Predictions of a model fitted to DFT for materials that may not exist.

crystal, symmetry, method, V/N [A^3/atom]
Tb6Mg23Ta4H4Pd2, I-4, ML-DFT-PBEsol, 20